Estimates, from a fitted model

# ML-estimated E_g [eV]; ML-estimated heat conductivity [W/(m K)]; ML-estimated melting point [kelvin]; ML-estimated shear modulus [GPa]; ML-estimated Young's modulus [GPa]
Rb₀.₇₅Na₀.₂₅BrO₃ is 5.5 0.89 636 12.8 31.8
Ca₃BCNBr₂ is 2.9 2.57 1355 22.2 55
GaSb0.76P0.24 is 0.9 7.8 1046 37.5 91
Cu₂NiGeTe₄ [I-4] is 0.57 2.40 900 20.9 56
RbScTe₂ is 1.7 1.50 1448 19.2 47.6
Rb₃TlAs₄Se₈ is 1.7 0.54 724 9.3 23.6
KPPbO₄ [P2₁2₁2₁] is 4.4 1.34 1124 21.7 53
Tb₄GaBiO₉ is 3.5 1.57 1908 55 146
PbCuSeF is 1.6 0.75 1077 22.8 57
ZnCd3(OCl2)2 is 3.6 1.40 1003 15.1 40.5
GdBiS₂O is 1.0 1.92 1477 32.8 84
Na₂NiSn₃S₈ [Fd-3m] is 1.4 1.10 1000 18.6 48.2
Nd₀.₄Sb₀.₆OsS is 0.8 5.3 1706 58 145
Ge₀.₁₅Sn₀.₈₅Bi₄Te₇ is 0.18 0.75 824 18.5 47.4
CdZn₄STe₄ is 2.0 1.87 1386 22.5 60
Tl3Eu2Se4 is 1.0 0.80 1172 16.7 42.8
Al₄Tl₆Te₃S₆ is 1.7 0.55 984 13.2 33.2
Na4Ir3Se14 is 1.2 1.64 989 17.6 45.6
Rb₄FeSb₂Cl₁₂ is 2.0 0.475 715 8.4 21.2
InSb₀.₃₇As₀.₆₃ is 0.13 8.2 962 26.0 64
Cd₆S₅Cl₂ is 2.4 1.50 1171 17.0 45.8
AgSeNO₂ is 3.2 0.91 564 11.5 30.6
KCu3Se2 is 1.2 0.76 1099 16.2 41.2
NbAg3SeS3 is 2.2 0.79 1124 12.8 32.7